Values estimated by a neural network for real and hypothetical materials:

formula & space group & method & largest shear d [pC/N] \\
\hline
MgNiS2 & P3m1, trigonal & ML-r2SCAN & 11.7 \\
Y2ScInS6 & R3 & ML-r2SCAN & 7.8 \\
AgAl5Se8 & F-43m, cubic & ML-r2SCAN+rVV10 and r2SCAN & 2.88 \\
KH2VO4 & C2, monoclinic & ML-r2SCAN & 18.5 \\
HgBeSe2 & I-42d, tetragonal & ML-r2SCAN & 6.2 \\
Cu3CdS4 & P-43m, cubic & ML-r2SCAN & 9.4 \\
Cu3Ge5P6 & I-43m, cubic & ML-r2SCAN & 2.43 \\
KSbB2O6 & Cc, monoclinic & ML-r2SCAN & 7.4 \\
Ag2GeSe2S & Cmc21, orthorhombic & ML-r2SCAN+rVV10 and r2SCAN & 12.2 \\
HgBeTe2 & Cm & ML-r2SCAN & 5.8 \\
LaTlS3 & Pna21 & ML-r2SCAN & 19.6 \\
SrHgS2 & Pm & ML-r2SCAN & 29.2 \\
LiGaGe & F-43m, cubic & ML-r2SCAN & 5.6 \\
Mn3SiS2F6 & P2221 & ML-r2SCAN+U and HSE06 & 13.4 \\
As3TeI7 & P3m1, trigonal & ML-r2SCAN+rVV10 and r2SCAN & 26.4 \\
V2O5 & Cm, monoclinic & ML-r2SCAN & 32.4 \\
ScNi4O8 & Pm & ML-r2SCAN+U and HSE06 & 7.6 \\
TiW2O8 & Pmn21 & ML-r2SCAN & 20.3 \\
LiInSi & F-43m & ML-r2SCAN & 1.48 \\
ordered Mg0.5Hg0.5SnAs2 & I-4, tetragonal & ML-r2SCAN+rVV10 and r2SCAN & 3.4 \\
AlAgSb6Te11 & P1, triclinic & ML-r2SCAN+rVV10 and r2SCAN & 70 \\
MgCrHf(PO4)3 & R3c, rhombohedral & ML-r2SCAN+U and HSE06 & 1.22 \\
ordered Ta0.8Nb1.2O5 & P3112, trigonal & ML-r2SCAN & 6.0 \\
SrSnS2 & Pm, monoclinic & ML-r2SCAN & 27.8 \\